This document contains no calculations or measurements, only machine-learned estimates of what each named method would give. Some random noise has been added.

We report the surrogate HSE binding energy (positive if they attract) (between neutral defects) for the (Ru_i + Ru_Si) complex in diamond cubic elemental silicon (No. 227) as 1.29 eV.
We report the surrogate HSE interstitial-to-cluster binding energy for a single platinum interstitial held at the Ga2V cluster in germanium (Ge) (remark: all defects neutral) as 3.9 eV.
When the iron–strontium complex (Fe$_{\mathrm{Ge}}$–Sr$_{\mathrm{Ge}}$) in diamond-cubic Ge is treated with surrogate HSE, the E$_b$ (isolated defects minus complex) for neutral pair from neutral constituents is 1.79 eV.
At the surrogate HSE level, the binding energy (positive if they attract) (between neutral defects) for a defect pair of Sb substituting for Ge and S substituting for Si (Sb_{Ge}–S_{Si}) in zinc-blende SiGe (compositionally ordered alloy) is 0.8 eV.
If surrogate r²SCAN is used for interstitial nitrogen at the interface of Ru2Si (Co2Si type) on Ge(111) (remark: an idealized interface), the resulting segregation energy per atom (most stable interface position minus a position inside the semiconductor) is -2.03 eV.
In the case of a pair made of Ba at a substitutional site and N at a substitutional site in diamond cubic silicon (Fd3̄m, no. 227), the pair binding energy for neutral pair from neutral constituents (energy cost of separating the pair) from surrogate HSE is about 3.2 eV.
Here the binding energy Eb (positive if bound) for neutral defects for F on O's site next to H on O's site in tetragonal SrTiO3 (I4/mcm) is given by surrogate HSE as 1.7 eV.
Surrogate HSE | the Zr_i defect trapped by a vacancy with four C on neighbouring lattice sites in diamond cubic silicon (remark: all defects neutral) | binding energy of the added interstitial | 5.3 eV
The surrogate r²SCAN value of the segregation energy (dopant energy at the best interface site minus that inside the semiconductor) for a single zinc atom replacing Ge at the interface between Mg (hcp) and Ge(001) (remark: an idealized interface) is about -0.7 eV.
The short answer is that the surrogate HSE trap binding energy (last interstitial only, all species neutral, positive if trapped) for diamond-cubic germanium (Fd-3m) containing an interstitial platinum atom attached to a monovacancy with three P substituted in its first shell is about 3.9 eV.
Note that the surrogate r²SCAN dopant segregation energy (best interface site relative to the semiconductor interior, negative if the interface is preferred) for the hafnium interstitial at the plane of contact between Cu and Si(001) (remark: an idealized interface) is -2.4 eV.
If surrogate HSE is used for Na on Si's site next to O on Si's site in diamond cubic Si (Fd-3m), the resulting binding energy (positive if bound) for neutral defects is 3.29 eV.
